Surrogate-model predictions (not first-principles results)

Calculations on a-HfO$_{2}$-ZrO$_{2}$-ZnO (32 mol% ZrO$_{2}$ and 27 mol% ZnO, balance HfO$_{2}$) with ML-r2SCAN+rVV10 (remark: a learned potential made the glass) yield a density of 7.36 g/cm³. With ML-r2SCAN+rVV10, we obtain for a-SiO$_{2}$-B$_{2}$O$_{3}$-Al$_{2}$O$_{3}$-TiO$_{2}$ (12.8 mol% TiO$_{2}$, 9.9 mol% B$_{2}$O$_{3}$ and 6.4 mol% Al$_{2}$O$_{3}$, balance SiO$_{2}$) (remark: a learned potential made the glass) a density of 2.32 g/cm³. Calculations on B$_{9}$Co$_{70}$P$_{21}$ metallic glass with ML-DFT-r2SCAN (remark: a learned potential made the glass) yield a density of 7.79 g/cm³. With ML-r2SCAN+rVV10, we obtain for amorphous ZrSrOx (Zr:Sr = 79:21) (remark: a learned potential made the glass) a density of 5.19 g/cm³. With ML-r2SCAN+rVV10, we obtain for a-Si$_{0.52}$La$_{0.35}$Al$_{0.13}$O$_{x}$N$_{y}$ (N/(N+O) = 0.81) (remark: a learned potential made the glass) a density of 4.57 g/cm³. Calculations on a-Zn$_{0.64}$In$_{0.36}$O$_{1.18}$ with ML-r2SCAN+rVV10 (remark: a learned potential made the glass) yield a density of 6.15 g/cm³. Calculations on amorphous Ga8Se79Sn13 with ML-r2SCAN+rVV10 (remark: a learned potential made the glass) yield a density of 4.63 g/cm³. Calculations on a-Bi$_{23}$S$_{51}$Te$_{26}$ with ML-r2SCAN+rVV10 (remark: a learned potential made the glass) yield a density of 4.98 g/cm³. With ML-DFT-r2SCAN, we obtain for B$_{24}$Co$_{35}$Fe$_{20}$Zr$_{21}$ metallic glass (remark: a learned potential made the glass) a density of 7.39 g/cm³. With ML-r2SCAN+rVV10, we obtain for a-P$_{5}$S$_{69}$Sb$_{26}$ (remark: a learned potential made the glass) a density of 3.41 g/cm³. Calculations on amorphous Fe83Ge17 oxide with ML-r2SCAN+rVV10 (remark: a learned potential made the glass) yield a density of 4.99 g/cm³. Calculations on amorphous Al$_{2}$O$_{3}$/Ta$_{2}$O$_{5}$/TeO$_{2}$-doped GeO$_{2}$ (9.5 mol% Al$_{2}$O$_{3}$, 8.9 mol% Ta$_{2}$O$_{5}$ and 4.7 mol% TeO$_{2}$) with ML-r2SCAN+rVV10 (remark: a learned potential made the glass) yield a density of 4.38 g/cm³. With ML-r2SCAN+rVV10, we obtain for amorphous S95Al5 oxide (remark: a learned potential made the glass) a density of 2.85 g/cm³. Calculations on Fe$_{68}$P$_{20}$Zr$_{12}$ metallic glass with ML-DFT-r2SCAN (remark: a learned potential made the glass) yield a density of 6.97 g/cm³. Calculations on a-Nb$_{2}$O$_{5}$-ZrO$_{2}$-Al$_{2}$O$_{3}$ (31 mol% Nb$_{2}$O$_{5}$ and 9.9 mol% Al$_{2}$O$_{3}$, balance ZrO$_{2}$) with ML-r2SCAN+rVV10 (remark: a learned potential made the glass) yield a density of 4.81 g/cm³. Calculations on a-S$_{61}$Sb$_{6}$Si$_{21}$Te$_{12}$ with ML-r2SCAN+rVV10 (remark: a learned potential made the glass) yield a density of 2.73 g/cm³. With ML-r2SCAN+rVV10, we obtain for amorphous Al53Ni27Zn10Ba10 oxide (remark: a learned potential made the glass) a density of 4.08 g/cm³. With ML-r2SCAN+rVV10, we obtain for a-SnO$_{2}$-SiO$_{2}$-In$_{2}$O$_{3}$-ZnO (25.3 mol% SiO$_{2}$, 16.5 mol% ZnO and 9.9 mol% In$_{2}$O$_{3}$, balance SnO$_{2}$) (remark: a learned potential made the glass) a density of 5.54 g/cm³. Calculations on a-SiO$_{2}$-Ga$_{2}$O$_{3}$-CaO (24.2 mol% Ga$_{2}$O$_{3}$ and 17.4 mol% CaO, balance SiO$_{2}$) with ML-r2SCAN+rVV10 (remark: a learned potential made the glass) yield a density of 3.31 g/cm³. Calculations on a-In$_{2}$O$_{3}$-GeO$_{2}$-Al$_{2}$O$_{3}$-Ga$_{2}$O$_{3}$ (27.6 mol% GeO$_{2}$, 11.2 mol% Al$_{2}$O$_{3}$ and 7.8 mol% Ga$_{2}$O$_{3}$, balance In$_{2}$O$_{3}$) with ML-r2SCAN+rVV10 (remark: a learned potential made the glass) yield a density of 5.96 g/cm³. With ML-r2SCAN+rVV10, we obtain for amorphous In55Hf30Sn15 oxide (remark: a learned potential made the glass) a density of 7.63 g/cm³. Calculations on a-As$_{32}$Ge$_{24}$Se$_{44}$ with ML-r2SCAN+rVV10 (remark: a learned potential made the glass) yield a density of 4.50 g/cm³. With ML-DFT-r2SCAN, we obtain for Ca$_{6}$Hf$_{63}$Ir$_{31}$ metallic glass (remark: a learned potential made the glass) a density of 14.18 g/cm³. Calculations on amorphous P42Sn41Ge12W5 oxide with ML-r2SCAN+rVV10 (remark: a learned potential made the glass) yield a density of 4.38 g/cm³.